Estimates, from a fitted model

# ML-estimated shear modulus G [GPa]
NiK4P2 9.1
GaTi6SiS4 75
CaP10 26.1
Mg2Si0.392Sn0.5Cu0.098Bi0.01 34.9
Ca0.6Ba0.4GeO3 44.0
PdLuV 39.2
GeO0.1Te0.9 19.5
Ni2SnO4 74
Ti3Si0.8Ge0.2C2 139
GdP0.99NiAs0.01O (No. 129) 52
Ru3C 127
AuSnNb2 48.3
Ga2LaO2 43.5
Co0.24Au0.76 37.1
YErAl 32.1
Al2BaDy2O7 96